Approximate values from a learned model for possibly hypothetical materials (not first-principles results)

ML-r2SCAN+U and HSE06 predicts that Bi2MnGaO6 (P1) has a highest electromechanical coupling k² in the thickness-shear mode of 35.9 %. ML-r2SCAN with HSE06 band edges predicts that interstitial H (Hᵢ) in Na₂HgGeSeS₃ (Cm, monoclinic) (remark: further charges may be stable) has a (1+/0) defect level below the bottom of the conduction band of 0.27 eV. ML-r²SCAN gives Pd₃SbTe (Pmc2₁, orthorhombic) (remark: probably metallic, and in good metals electrons carry most of the heat) a minimum lattice thermal conductivity κ_min of 0.520 W m-1 K-1. ML-r²SCAN predicts that La2FePt3Ga4 (P-4m2) has a reflectance (λ = 633 nm) of 58.8 %.